crystal, space group, system, functional, result
BaMnF6, R-3m, "(10-10) slab, from the bulk band edges", ML-HSE06, ionization potential 10.51 eV
Zr2Al6Ga3FeAu3, Pm-3m, (310) slab, ML-r2SCAN, work function 4.26 eV